Estimates, from a fitted model

For each compound: ML-estimated Debye temperature θ_D [K]; ML-estimated thermal expansion coefficient [10⁻⁶ K⁻¹]; ML-estimated Young's modulus [GPa]; ML-estimated thermal conductivity [W/(cm K)]
Mg3Rh4Pb13: 155 19.2 59 0.104
CoGeNa (No. 129): 288 23.4 70 0.115
Er4ZrTiAu3: 190 11.9 87 0.0373
Fe0.2Ho1.8Ni0.95Si2.95: 399 11.2 172 0.089
La0.7Gd0.3Cu3Ru4O12: 482 8.3 201 0.051
HfIrGe: 288 9.1 238 0.065
Ba2ScReO6: 451 8.7 206 0.0405
Al1.6C0.4La: 360 10.5 125 0.086
GdTlAg4: 194 17.7 84 0.0089
NdSn2Ir2: 216 10.1 119 0.175
RuO3: 437 9.7 150 0.104
Al0.848Si0.164Co0.9386Fe0.0494: 589 11.2 258 0.353
Si0.25Ge0.75O2: 429 8.6 88 0.073
Ni4Sb11.31Sn0.69: 257 12.9 112 0.164
CoPSe3: 197 12.9 51 0.052
Co0.77Hf0.23: 326 10.6 181 0.231